Compound; Space group; Theory; Refractive index along the c axis at 589 nm
MgMn2Sc2(PO4)4; Pm; ML-r2SCAN+U shifted to the HSE06 gap; 1.71
Bi2 Hg1 Rb4; R3̄m; ML-r2SCAN shifted to the HSE06 gap with spin–orbit coupling; 4.03
Al2 Mn1 O6 Sr1; Amm2; ML-r2SCAN shifted to the HSE06 gap; 1.99
Al2 Ba2 Te5; Cmc2₁; ML-r2SCAN+rVV10 shifted to the HSE06 gap; 2.87
Br4 Cu2 K1 Tl1; I222; ML-r2SCAN+rVV10 shifted to the HSE06 gap; 2.03
KHgAlF6; P-31c; ML-r2SCAN shifted to the HSE06 gap; 1.42
F6 Hg2 Sn1; P1̄; ML-r2SCAN+rVV10 shifted to the HSE06 gap; 1.91
Sr3SnS4; Pmm2; ML-r2SCAN+rVV10 shifted to the HSE06 gap; 2.73
Ba1 S5 Sn4; Immm; ML-r2SCAN+rVV10 shifted to the HSE06 gap; 4.25
Fr4CoCu7As4; Pmmn; ML-r2SCAN+rVV10 shifted to the HSE06 gap; 3.24
Cs3 Nb2 Se8 U1; P3̄m1; ML-r2SCAN shifted to the HSE06 gap; 2.54
Cd2 Se2 Te1 Zn1; Cmc2₁; ML-r2SCAN+rVV10 shifted to the HSE06 gap; 2.84